# Properties predicted by machine learning for known or invented materials

ML-r2SCAN run on trigonal Zr6ZnB5AsN8 (0001) surface (P3m1) finished: workfunction = 4.85 eV
ML-r2SCAN run on Mn3Pt (Cmcm), (001) surface finished: workfunction = 4.43 eV
ML-r2SCAN run on rhombohedral NiMnTe6 (0001) surface (R-3) finished: workfunction = 4.80 eV
ML-r2SCAN run on Zr2VGa (F-43m), (110) surface finished: workfunction = 3.95 eV
ML-r2SCAN run on Ta2CS2 (P-3m1), (12-32) surface finished: workfunction = 5.13 eV
ML-r2SCAN run on orthorhombic MoPt3Si4 (118) surface (Pnma) finished: workfunction = 4.88 eV
ML-r2SCAN run on rhombohedral LaZnSn2Pb6 (0001) surface (R3m) finished: workfunction = 3.99 eV
ML-r2SCAN+rVV10 run on Sc2N (R-3m), (10-17) surface finished: workfunction = 3.08 eV
ML-r2SCAN run on tetragonal Al3Co (110) surface (P-4m2) finished: workfunction = 4.25 eV
ML-r2SCAN run on orthorhombic V2Zn3Pt3 (001) surface (Pmmm) finished: workfunction = 4.41 eV
ML-r2SCAN run on cubic Sc6Ru8Ir8Si7 (110) surface (Fm-3m) finished: workfunction = 4.28 eV
ML-r2SCAN run on Ni5Ag3 (Cmmm), (111) surface finished: workfunction = 4.45 eV
ML-PBEsol run on tetragonal Mg5In4 (001) surface (I4/mmm) finished: workfunction = 3.91 eV
ML-r2SCAN run on orthorhombic Sc6MgPt5 (123) surface (Immm) finished: workfunction = 3.66 eV
ML-r2SCAN run on Zr3VFe8 (P3m1), (10-13) surface finished: workfunction = 3.81 eV
ML-r2SCAN+rVV10 run on monoclinic Ba3PdCu (001) surface (P21/m) finished: workfunction = 2.41 eV